Neural-network predictions for possibly hypothetical materials (not first-principles results).

Compound  Space group  Method  Valence band DOS mass [m₀]
Pb2CrAlF14  C2/c, no. 15  ML-r2SCAN  15.3